ML estimates for possibly hypothetical materials (not simulated directly).

crystal & symmetry & case & method & remark & result \\
\hline
a-Te$_{0.84}$W$_{0.11}$Nb$_{0.05}$O$_{2.135}$ & - & - & ML-r2SCAN & a learned potential made the glass & static dielectric constant 26 \\
monoclinic CsCo$_{2}$Cl$_{8}$ & C2/m & - & ML-r²SCAN+U+rVV10 & - & formation energy -0.9 eV per atom \\
junction between MgSe and InAs$_{0.375}$P$_{0.625}$, coherently strained to (001)-oriented InP & - & - & ML-HSE06 with spin–orbit coupling & this method failed a lab check & hole barrier from the first layer into the second -1.6 eV \\
rhombohedral TiNb$_{3}$C$_{4}$ & R$\bar{3}$m & (21$\bar{3}$1) surface & ML-PBEsol & - & work function 3.6 eV \\
tetragonal PtMnGa$_{2}$ & P4/mmm & - & ML-r2SCAN & - & formation energy -0.4 eV per atom \\
NaLiScF5 & C2/c & - & ML-r2SCAN & - & estimated band gap 7.5 eV \\
orthorhombic K$_{4}$PH$_{6}$C$_{3}$N$_{3}$O$_{16}$ & P2$_{1}$2$_{1}$2$_{1}$ & - & ML-GW (G0W0 from r²SCAN) & - & estimated band gap 7.4 eV \\
monoclinic Zr$_{2}$WMoC$_{3}$ & Cm & - & ML-r2SCAN & - & plasma frequency 4.0 eV \\
triclinic Nb$_{4}$VO$_{12}$ & P1 & - & ML-r²SCAN+U & - & hole mass 16 m_e \\
orthorhombic K$_{10}$Cd$_{3}$Ga$_{2}$Sn$_{3}$Pb$_{2}$ & Cmcm & - & ML-r²SCAN+rVV10 & - & mean lattice thermal conductivity with one isotope of each element at 300 K by the Boltzmann equation in r2SCAN 0.5 W/(m K) \\
GeDy2Pd & Pnma & (031)-oriented surface & ML-PBEsol & - & work function 3.6 eV \\
orthorhombic Ag$_{6}$TeS$_{2}$ & Pcca & - & ML-r2SCAN & - & electron effective mass 0.20 electron masses \\